Estimates for ideal, clean interfaces

DyCl₃ (010) (Cmcm)/Rb₂HgO₂ (101) (I4/mmm) by ML-r²SCAN+rVV10 -> work of separation W_sep 0.3 J/m2
Na₄OI₂ (001) (I4/mmm)/CaZnF₄ (101) (I4₁/a) by ML-r²SCAN+rVV10 -> work of separation W_sep 0.6 J/m2
TlInSe₂ (211) (I4/mcm)/SiSe₂ (010) (Ibam) by ML-r²SCAN+rVV10 -> work of separation W_sep 0.2 J/m2
YSi₂ (10-11) (P6/mmm)/RuAl (100) (Pm-3m) by ML-r²SCAN+rVV10 -> work of separation W_sep 5.5 J/m2
NdSe (100) (Fm-3m)/CuInO₂ (11-20) (R-3m) by ML-r²SCAN+rVV10 (remark: this method failed a lab check: work of separation) -> work of separation W_sep 2 J/m2
Sc₃InN (100) (Pm-3m)/VB (010) (Cmcm) by ML-r²SCAN+rVV10 -> work of separation W_sep 3.3 J/m2
ZnS (100) (F-43m)/Cu₂CdSnS₄ (001) (I-42m) by ML-r²SCAN+rVV10 -> work of separation W_sep 1.3 J/m2
P-6m2 WN(10-10) on I4/mmm MoSi2(001) by ML-r²SCAN+rVV10 -> work of separation W_sep 1.8 J/m2
PdTe₂ (0001) (P-3m1)/LaSn₃ (111) (Pm-3m) by ML-r²SCAN+rVV10 -> work of separation W_sep 1.1 J/m2
Ir (100) (Fm-3m)/ZrTe₃ (10-1) (P2₁/m) by ML-r²SCAN+rVV10 -> work of separation W_sep 2.8 J/m2
MgWO₄ (110) (P2/c)/BaBiO₃ (10-1) (C2/m) by ML-r²SCAN+rVV10 -> work of separation W_sep 1.1 J/m2
IrO₂ (100) (rutile type) covered by Ni (001) by ML-r²SCAN+rVV10 (remark: this method has passed no lab check, and failed one on pairs that react) -> work of separation W_sep 3.5 J/m2
KH (100) (Fm-3m)/BeO (11-20) (P6₃mc) by ML-r²SCAN+rVV10 -> work of separation W_sep 0.2 J/m2
Ga₂O₃ (0001) (R-3c)/MgI₂ (0001) (P-3m1) by ML-r²SCAN+rVV10 -> work of separation W_sep 0.3 J/m2
TiO₂ (001) (anatase structure) covered by Mo (110) by ML-r²SCAN+rVV10 (remark: this method failed a lab check: a work of adhesion's change between two substrates) -> work of separation W_sep 2.2 J/m2
Cr (110) (Im-3m)/Ag₅SbS₄ (110) (Cmc2₁) by ML-r²SCAN+rVV10 (remark: this method failed a lab check: work of separation) -> work of separation W_sep 2.5 J/m2
P6/mmm CoSn(10-10) on P63/mmc PtSn(10-10) by ML-r²SCAN+rVV10 -> work of separation W_sep 2.8 J/m2
LuS (100) (Fm-3m)/GeO₂ (110) (P4₂/mnm) by ML-r²SCAN+rVV10 (remark: this method failed a lab check: work of separation) -> work of separation W_sep 2.3 J/m2
Fm-3m CoSi2(111) on C2/c Nb2O5(100) by ML-r²SCAN+rVV10 (remark: this method failed a lab check: work of separation) -> work of separation W_sep 1 J/m2
TiAl(101) on CaCO3(10−14) (calcite structure) by ML-r²SCAN+rVV10 (remark: this method failed a lab check: a work of adhesion's change between two substrates) -> work of separation W_sep 1 J/m2
Sr₂TiO₄ (001) (K2NiF4 type) covered by Rh (001) by ML-r²SCAN+rVV10 (remark: this method failed a lab check: a work of adhesion's change between two substrates) -> work of separation W_sep 1.3 J/m2
AgMg(110) on MgCO3(10−14) (calcite structure) by ML-r²SCAN+rVV10 (remark: this method failed a lab check: a work of adhesion's change between two substrates) -> work of separation W_sep 0.5 J/m2
Ga-terminated Ti₂GaC (0001) (211 MAX type) covered by Ir (001) by ML-r²SCAN+rVV10 (remark: this method has passed no lab check, and failed one on pairs that react) -> work of separation W_sep 5.1 J/m2
C2/m CuAl(11-2) on R-3m KDyS2(10-14) by ML-r²SCAN+rVV10 (remark: this method failed a lab check: work of separation) -> work of separation W_sep 1 J/m2